ML estimates for real and hypothetical materials (not first-principles results):

Calculations on amorphous Ge21In14S65 with ML-r2SCAN+rVV10 (remark: a learned potential made the glass) yield a Young's modulus of 23.7 GPa.
With ML-r2SCAN+rVV10, we obtain for amorphous germanium-arsenic-tellurium (21 at.% Ge, 22 at.% As and 57 at.% Te) (remark: a learned potential made the glass) a Young's modulus of 21.1 GPa.
With ML-r2SCAN+rVV10, we obtain for amorphous Fe70B30 oxynitride with 71% N (remark: a learned potential made the glass) a Young's modulus of 117 GPa.
Calculations on a-Mg26.6Si8.9Ge6.8O57.8 with ML-r2SCAN+rVV10 (remark: a learned potential made the glass) yield a Young's modulus of 108 GPa.
With ML-r2SCAN+rVV10, we obtain for amorphous Sb35S52Lu13 (remark: a learned potential made the glass) a Young's modulus of 28.3 GPa.
With ML-r2SCAN+rVV10, we obtain for amorphous As8Te65S27 (remark: a learned potential made the glass) a Young's modulus of 18.0 GPa.
Calculations on amorphous S23Ga19Ge7Te51 with ML-r2SCAN+rVV10 (remark: a learned potential made the glass) yield a Young's modulus of 24.3 GPa.
With ML-r2SCAN+rVV10, we obtain for a-Zr18.6Sr12La8.1O61.3 (remark: a learned potential made the glass) a Young's modulus of 88 GPa.
With ML-r2SCAN+rVV10, we obtain for a-Si23.6Ti13.9O37.5N25 (remark: a learned potential made the glass) a Young's modulus of 132 GPa.
With ML-r2SCAN+rVV10, we obtain for amorphous Ti74Sc17La9 oxide (remark: a learned potential made the glass) a Young's modulus of 121 GPa.
With ML-r2SCAN+rVV10, we obtain for a-Ge25.5Al5.9La3.5O65.1 (remark: a learned potential made the glass) a Young's modulus of 66 GPa.
Calculations on amorphous nickel-lanthanum-tungsten alloy (72 at.% Ni, 16 at.% La and 12 at.% W) with ML-DFT-r2SCAN (remark: a learned potential made the glass; the modulus is about 15% above a fully relaxed glass's) yield a Young's modulus of 86 GPa.